| Crystal | Space group | Case | Method | Work function [eV] |
|---|---|---|---|---|
| TaSnSe4 | C2/m | (321) surface plane | ML-r2SCAN+rVV10 | 5.07 |